Machine-learning estimates, not calculations

| Crystal | Theory | Remark | Interfacial work of separation [J/m²] |
|---|---|---|---|
| P63/m Si3N4 (0001) covered by Pm-3n Nb3Au (111) | estimated r2SCAN+rVV10 | this method failed a lab check: work of separation | 3.94 |
| Fd-3m Ge (100) covered by Cmc21 Bi2SiO5 (110) | estimated r2SCAN+rVV10 | - | 1.11 |